Estimated by a model fitted to DFT

According to ML-r2SCAN+rVV10, Mg(10-11) [P6_3/mmc] grown on SrAg5(0001) [P6/mmm] has a work of separation of 1.93 J/m².

According to ML-r2SCAN+rVV10, P63/mmc BaAgP(10-10) on Pnma BaH2(011) has a work of separation of 0.67 J/m².

According to ML-r2SCAN+rVV10, C2/m CuAl(11-2) on P63/mmc C(0001) has a work of separation of 0.42 J/m².